# A fitted model's guesses for real and hypothetical materials

Calculations on Mg16ZnCo2IrPd2 (P4/mmm) with ML-r²SCAN yield a bandwidth of hyperbolic dispersion of 0.000 eV.

Calculations on Cu2 Sr1 Zn2 (C2/m) with ML-r²SCAN yield a bandwidth of hyperbolic dispersion of 0.000 eV.

Calculations on Ba3 Ge4 Zn2 (C2/m) with ML-r²SCAN yield a bandwidth of hyperbolic dispersion of 0.001 eV.

Calculations on Al1 Ba2 Zn3 (Cm) with ML-r²SCAN yield a bandwidth of hyperbolic dispersion of 0.000 eV.

With ML-r²SCAN, we obtain for Si1 Ti1 V2 (Ama2) a bandwidth of hyperbolic dispersion of 0.000 eV.

Calculations on Ag7 Cu1 F12 (R-3) with ML-r²SCAN yield a bandwidth of hyperbolic dispersion of 0.003 eV.

With ML-r²SCAN, we obtain for In5 Rh15 Sc9 Y1 (P-3m1) a bandwidth of hyperbolic dispersion of 0.000 eV.

Calculations on Cu1 Se4 Ta5 (P4/mmm) with ML-r²SCAN yield a bandwidth of hyperbolic dispersion of 0.001 eV.